## PtAsSe (P2₁3)
ML-r2SCAN meta-GGA results
vibrational Helmholtz energy A_vib at 600 K: -167 meV atom⁻¹

## FeCd₂MnBaF₁₀ (P2)
ML-r²SCAN+U results
vibrational Helmholtz energy A_vib at 600 K: -127 meV atom⁻¹

## GaBe64 (P-43m)
ML-r2SCAN meta-GGA results
vibrational Helmholtz energy A_vib at 600 K: 29 meV atom⁻¹

## Li₃GeTe₃ (P2₁/c)
ML-r²SCAN+rVV10 results
vibrational Helmholtz energy A_vib at 600 K: -181 meV atom⁻¹

## Sn₂Pd₂Ba₃ (P1̄)
ML-r2SCAN meta-GGA results
vibrational Helmholtz energy A_vib at 600 K: -262 meV atom⁻¹

## Zn₂MnSiO₆H₂ (P2₁/c)
ML-r²SCAN+rVV10 results
vibrational Helmholtz energy A_vib at 600 K: 14 meV atom⁻¹

## MgScO₄Sm (Pnma)
ML-r2SCAN meta-GGA results
vibrational Helmholtz energy A_vib at 600 K: -47 meV atom⁻¹

## gallium monotelluride (GaTe) (P6₃mc)
ML-r²SCAN+rVV10 results
vibrational Helmholtz energy A_vib at 600 K: -202 meV atom⁻¹

## BiAs₂PO₆ (P1̄)
ML-r²SCAN+U results
vibrational Helmholtz energy A_vib at 600 K: -58 meV atom⁻¹

## Ca₂OTe (P4/nmm)
ML-r²SCAN+rVV10 results
vibrational Helmholtz energy A_vib at 600 K: -134 meV atom⁻¹

## IrPTe (P2₁3)
ML-r2SCAN meta-GGA results
vibrational Helmholtz energy A_vib at 600 K: -112 meV atom⁻¹

## Ag2CdBr2Cl2 (I4/mmm)
ML-r²SCAN+rVV10 results
vibrational Helmholtz energy A_vib at 600 K: -244 meV atom⁻¹

## K₂CdCu₂S₅ (Cm)
ML-r2SCAN meta-GGA results
vibrational Helmholtz energy A_vib at 600 K: -168 meV atom⁻¹

## α-dilanthanum trisulfide
ML-r2SCAN meta-GGA results
vibrational Helmholtz energy A_vib at 600 K: -151 meV atom⁻¹

## Y12Mg3PaIn10 (I4/mmm)
ML-r2SCAN meta-GGA results
vibrational Helmholtz energy A_vib at 600 K: -210 meV atom⁻¹

## FrZn₂FeO₃F₂ (R32)
ML-r2SCAN meta-GGA results
vibrational Helmholtz energy A_vib at 600 K: -110 meV atom⁻¹